Estimated by a model fitted to DFT

compound  functional  remark  work of separation [J/m^2]
Rb₂PtS₂(001) covered by Cu(100)  surrogate r2SCAN+rVV10  this method failed a lab check: work of separation  0.53
Al(001) on Al-ended V2AlC(0001) (211 MAX structure)  surrogate r2SCAN+rVV10  this method has passed no lab check, and failed one on pairs that react  2.34
cubic LaAlO₃(110) covered by Sc₂C(011̄1)  surrogate r2SCAN+rVV10  this method failed a lab check: work of separation  1.82
HfRu(111) covered by NbSe₂(0001)  surrogate r2SCAN+rVV10  -  2.42
BeO(101̄0) covered by Tc(101̄0)  surrogate r2SCAN+rVV10  this method failed a lab check: work of separation  1.99
R-3 La4Ti3O12(10-14) on P-4m2 AlGaAs2(001) [zincblende (100)]  surrogate r2SCAN+rVV10  -  1.21
BaO₂(110) covered by Ir(100)  surrogate r2SCAN+rVV10  this method failed a lab check: work of separation  1.19
RuSb₂(101) covered by CoPt(001)  surrogate r2SCAN+rVV10  this method failed a lab check: work of separation  2.78
ThSe(100) covered by TmAu(100)  surrogate r2SCAN+rVV10  -  1.82
La₂Si₂O₇(001) covered by Pt(100)  surrogate r2SCAN+rVV10  this method failed a lab check: work of separation  1.28
monoclinic MoO₂(010) covered by NbSb₂(101̄)  surrogate r2SCAN+rVV10  -  0.7
I4/mmm K2HgO2(001) on P63/mmc LaSeF(10-10)  surrogate r2SCAN+rVV10  -  0.28